Estimates, from a fitted model

# ML-estimated Debye temperature [K]; ML-estimated melting point [K]; ML-estimated thermal conductivity k [W/mK]; ML-estimated bulk modulus B [GPa]; ML-estimated Hill shear modulus [GPa]
LuTlNi$_{4}$: 270 1485 15 145 54
Yb2BeGeAs4: 240 1388 3.1 74 31
Cd3NdO12Ru4: 430 1574 2.7 195 64
C3B: 800 1835 72 129 90
B$_{0.4}$Ir$_{5}$V$_{1.6}$Mn$_{2.15}$: 350 1917 12 249 130
NdPAl3: 380 1494 22 81 45
Nb$_{3}$TiO$_{6}$: 530 2098 5.3 167 80
Mg2AgTe2 [I4/mmm]: 190 1248 1.2 37.6 16
PPtSr [I4$_{1}$md]: 260 1709 9 107 38
CaNb$_{2}$P$_{2}$ [I4/mmm]: 380 2071 14 114 68
La$_{5}$Co$_{15}$B$_{4}$: 320 1504 13 136 51
BH$_{10}$N$_{2}$Cl$_{5}$O [Pnma]: 260 407 0.9 13.5 6.7
P$_{0.54}$Ta$_{0.46}$: 410 2257 11 197 110
TeAs$_{2}$: 220 787 1.8 45.8 25
PrRh3P: 280 1709 15 158 56
Ge0.1In0.9 [I4/mmm]: 120 418 36 43.9 7.1
Pb3MnRu0.7Os0.3O7: 230 1187 1.1 64 29
ZrPd$_{2}$B: 260 1623 13 171 49
TlAu$_{2}$ [P6/mmm]: 130 856 27 87 20
RbCl$_{0.95}$O$_{0.05}$: 170 918 1.4 17.0 7.6
RbZrGaO$_{4}$: 370 1698 2.5 78 38
EuI: 140 1212 1.2 21.2 12
BaAgSi$_{3}$: 370 1308 28 67 44
Ni$_{0.8}$Co$_{0.2}$O$_{2}$: 450 1181 10 90 47
CaCr$_{2}$As$_{2}$: 270 1530 18 66 30
Ce$_{3}$Sb$_{6}$Pt$_{20}$: 200 1599 7.7 159 48
ZrGa2Pd [Cmcm]: 350 1550 18 132 64
Zr$_{2}$Ni$_{0.75}$Fe$_{0.25}$: 230 1320 7.8 104 24
Ba$_{2}$CuTe$_{0.1}$Se$_{0.9}$O$_{6}$ [I4/m]: 330 1462 1.9 87 40
YAgGe: 340 1752 2.4 93 56
MnAlGa$_{6}$Co$_{8}$: 420 1402 21 184 80
Yb$_{5}$Si$_{14}$O$_{4}$: 390 1511 6.2 101 59